Estimates for ideal, clean interfaces

Formula; Functional; Remark; Result
film of TiSi2 (001) (Fddd) on trigonal CaZn2P2 (0001); estimated r2SCAN+rVV10; this method failed a lab check: work of separation; interface separation energy 1.4 J m-2
I4/mmm MoSi2(001) on I4/mmm Ca4As2O(001); estimated r2SCAN+rVV10; this method failed a lab check: work of separation; interface separation energy 1.19 J m-2
film of α-MoGe2 (100) on pyrite-type PdAs2 (100); estimated r2SCAN+rVV10; -; interface separation energy 2.08 J m-2
Be (0001) on top of Sc2O3 (110); estimated r2SCAN+rVV10; this method failed a lab check: a work of adhesion's change between two substrates; work of interfacial separation per unit area 1.38 J m-2
film of orthorhombic Pd7Se4 (010) on rhombohedral RbTmS2 (0001); estimated r2SCAN+rVV10; this method failed a lab check: work of separation; interface separation energy 0.44 J m-2
film of cubic ZrC (100) on monoclinic MgWO4 (11-1); estimated r2SCAN+rVV10; this method failed a lab check: work of separation; interface separation energy 1.51 J m-2
film of cubic CdSe (110) on cubic SnF3 (110); estimated r2SCAN+rVV10; -; interface separation energy 0.35 J m-2
film of rock-salt ThSe (100) on cubic Ge (111); estimated r2SCAN+rVV10; this method failed a lab check: work of separation; interface separation energy 1.65 J m-2
film of cubic Li3Sb (100) on trirutile ZnSb2O6 (100); estimated r2SCAN+rVV10; -; interface separation energy 1.96 J m-2
film of antiperovskite Ti3InN (111) on rock-salt KI (100); estimated r2SCAN+rVV10; this method failed a lab check: work of separation; interface separation energy 0.47 J m-2
film of hexagonal Ti3Se4 (10-10) on cubic SnF3 (110); estimated r2SCAN+rVV10; this method failed a lab check: work of separation; interface separation energy 1.47 J m-2
film of hexagonal CdSe (10-10) on tetragonal Ba2ZnN2 (101); estimated r2SCAN+rVV10; -; interface separation energy 1.15 J m-2
Im-3m K(111) on R-3m YOF(01-12); estimated r2SCAN+rVV10; this method failed a lab check: work of separation; interface separation energy 0.52 J m-2
film of B2 YAg (110) on orthorhombic ZnSiN2 (010); estimated r2SCAN+rVV10; this method failed a lab check: work of separation; interface separation energy 2.23 J m-2
C2/m CuAl(001) on Cmcm Zr3AlN(001); estimated r2SCAN+rVV10; -; interface separation energy 3.23 J m-2
film of cubic ZrRh3 (110) on SnSe (010) (Cmcm); estimated r2SCAN+rVV10; this method failed a lab check: work of separation; interface separation energy 2.45 J m-2
Pm-3m HoMg(110) on F-43m ScPtSb(110); estimated r2SCAN+rVV10; this method failed a lab check: work of separation; interface separation energy 2.35 J m-2
film of fcc Ni (100) on monoclinic Pt5Se4 (001); estimated r2SCAN+rVV10; -; interface separation energy 2.44 J m-2
film of cubic Ir3Ge7 (110) on cubic InAs (110); estimated r2SCAN+rVV10; this method failed a lab check: work of separation; interface separation energy 1.51 J m-2
film of orthorhombic V6Si5 (110) on monoclinic MoO2 (100); estimated r2SCAN+rVV10; -; interface separation energy 2.09 J m-2
film of η′-Cu6Sn5 (001) on orthorhombic YSi (001); estimated r2SCAN+rVV10; -; interface separation energy 2.13 J m-2
film of monoclinic NbSb2 (001) on tetragonal Pd4Se (100); estimated r2SCAN+rVV10; -; interface separation energy 3.48 J m-2
film of cubic PdCu3 (100) on orthorhombic ScSi (001); estimated r2SCAN+rVV10; -; interface separation energy 3.11 J m-2
film of cubic HoTl (111) on D0a TaNi3 (100); estimated r2SCAN+rVV10; -; interface separation energy 3.11 J m-2
film of orthorhombic CaAg (001) on tetragonal LaCuOSe (101); estimated r2SCAN+rVV10; this method failed a lab check: work of separation; interface separation energy 1.22 J m-2
film of cubic YIr2 (111) on cubic SiC2N4 (111); estimated r2SCAN+rVV10; this method failed a lab check: work of separation; interface separation energy 1.96 J m-2
I41/amd YPO4(100) on Fm-3m Rb2PtCl6(111); estimated r2SCAN+rVV10; -; interface separation energy 0.53 J m-2
R-3m RbDyS2(11-20) on R-3m NaHoS2(0001); estimated r2SCAN+rVV10; -; interface separation energy 0.6 J m-2
Cmce LaOS(201) on I-4 InPS4(100); estimated r2SCAN+rVV10; -; interface separation energy 0.38 J m-2
film of cubic GaAs (111)B on tetragonal AgAuF4 (112); estimated r2SCAN+rVV10; -; interface separation energy 1.02 J m-2
W (110) on top of B-ended YB2 (0001); estimated r2SCAN+rVV10; this method has passed no lab check, and failed one on pairs that react; work of interfacial separation per unit area 6.55 J m-2
Y (0001) on top of TaC (001); estimated r2SCAN+rVV10; this method has passed no lab check, and failed one on pairs that react; work of interfacial separation per unit area 2.91 J m-2